Estimates, from a fitted model

Table. ML-estimated Debye temperature Θ_D [K].
Au₀.₉₉Fe₀.₀₁ | 159
Fe₁.₄₇Ti₀.₅₃O₃ | 564
ZnPt₃N | 214
Y₂GaCoO₆ | 519
Na₀.₄₆Ca₀.₅₄Cu₃Ru₄O₁₂ | 525
In₀.₁Sc₀.₉PO₄ | 626
CeCo2Ag3 | 221
TlBi₀.₅₃Sb₀.₄₇Te₂ | 158
TiSiTe3 | 197
Nd2Tm2Ge3 | 261
KVSi₂C₁₀ | 590
Pr₂Ga₅Pt₃ | 243
SrVBi₂ | 162
TbGaNi4Pt | 336
Gd₃Si₆Ru₈ (Fmmm) | 363
PdSi₆ | 483